Task: estimate the ML-r2SCAN meta-GGA result for Ag$_{7}$Hg$_{2}$Rb$_{14}$Tb (P6/mmm).
Answer: bare plasma frequency ω$_{pl}$ 1.5 eV

Q: What does ML-r2SCAN meta-GGA give for Ca$_{6}$Li$_{5}$Pb (Immm)?
A: The bare plasma frequency ω$_{pl}$ is 3.1 eV.

Task: estimate the ML-r2SCAN+rVV10 result for the AgMg(110)/strontium fluoride (111) interface (remark: this method failed a lab check).
Answer: interface separation energy 0.5 J/m²

Task: estimate the ML-r2SCAN meta-GGA result for InMo$_{2}$O$_{8}$Rb (C2/m).
Answer: valence-band hole effective mass 4 m_e

Task: estimate the ML-r2SCAN on a learned potential's paths result for V$_\text{Dy}$ migration in DyLa$_{5}$Mg$_{4}$ (P4/mmm) (path: the easiest).
Answer: diffusion barrier 1.0 eV

Q: What does ML-HSE06 hybrid DFT give for an O$_\text{Cl}$ center in BeCl$_{2}$ (Ibam) (remark: further charges may be stable)?
A: The (+/0) charge transition level above the VBM is 1.3 eV.

Q: What does ML-r2SCAN+rVV10 with HSE06 band edges give for trigonal silica(10-10) contacted by hexagonal Zr$_{3}$Al$_{3}$C$_{5}$(0001) (remark: this method failed a lab check)?
A: The electron injection barrier is 3.0 eV.

Q: What does ML-r2SCAN meta-GGA give for dilute-limit Au incorporation in Ag?
A: The solution energy relative to the elemental solute is -0.1 eV.

Q: What does ML-r2SCAN+rVV10 give for the Ca$_{2}$LiOSb(101) surface (P4/mmm)?
A: The ionization potential (IP) is 2.8 eV.

Task: estimate the ML-r2SCAN+rVV10 result for the Nd$_{2}$PS(100) surface (P4/mmm).
Answer: surface energy γ 1.0 J/m²

Q: What does ML-r2SCAN meta-GGA give for Au$_{6}$Ca$_{3}$Mg$_{2}$Zn$_{3}$ (P1)?
A: The formation energy is -0.6 eV per atom.

Task: estimate the ML-r2SCAN meta-GGA result for DyO$_{6}$PaSr$_{2}$ (Fm-3m).
Answer: high-frequency dielectric constant ε$_{∞}$ (r2SCAN) 3.8

Q: What does ML-r2SCAN+U give for CsCrV2O7(110) (P2_1/c, No. 14)?
A: The ionization potential (IP) is 5.6 eV.

Q: What does ML-GGA-PBEsol give for C$_{4}$CoV$_{4}$ (P321)?
A: The predicted bandgap energy is 0.0 eV.

Task: estimate the ML-r2SCAN meta-GGA result for InCo in contact with zirconia (remark: a learned potential made the glass; this method failed a lab check).
Answer: WF_eff 4.0 eV

Q: What does ML-r2SCAN meta-GGA give for Cu$_{21}$Ga$_{21}$Re$_{3}$Sn$_{3}$Zn$_{16}$ (Cmcm)?
A: The formation energy is -0.1 eV per atom.